Approximate values from a learned model for known or invented materials (not calculations):

We ran ML-DFT (r2SCAN) on LiBeAs (P4/nmm) and found that its hole polaron mass is 0.53 m_e.
When Pt2Au7Sc (P-4m2, #115) is calculated with ML-DFT (r2SCAN), the colour CIELAB (L*) is 79.1.
We ran ML-r2SCAN with HSE06 band edges on vanadium substituting for lithium in LiCuO (I4/mmm, #139) (remark: further charges may be stable) and found that its transition level below conduction band (+1/0) is 0.60 eV.
We ran ML-r2SCAN+U+rVV10 on SrS2 (Pna21, #33) and found that its mean sound speed is 2.92 km/s.
We ran ML-DFT (r2SCAN) on Fe5Ni4Sn6Pd (Cmmm) and found that its interband ε2 (1.25 eV) is 29.7.
We ran ML-DFT (r2SCAN) on Y3ZnCr3Fe2S12 (P-1, #2) and found that its gap slope with pressure is -13 meV/GPa.
When Sc2Co3Sn2 (R3m) is calculated with ML-DFT (r2SCAN), the mean sound speed is 3.40 km/s.
We ran ML-DFT (r2SCAN) on neutral V_Ir in Y5ZrIr6 (C2/m, #12) and found that its change of the net moment by a vacancy is 0.003 μB.
We ran ML-DFT (r2SCAN) on Li3AlC2 (P63/mmc) and found that its reflectance (633 nm) is 50.4 %.
When Ba4ZnAu (P4/mmm) is calculated with ML-DFT (r2SCAN), the reflectance (550 nm) is 51.9 %.
We ran ML-DFT (r2SCAN) on NaMn4CuBi4 (Pmna, #53) and found that its size of the spin polarisation at Fermi level is 2.8 %.
When Cu2TiO4 (R-3, #148) is calculated with ML-r2SCAN+U, the predicted band gap with spin-orbit coupling is 1.71 eV.